Keep in mind that the ML-estimated ionization energy of TiInSe2 is 5.88 electronvolts.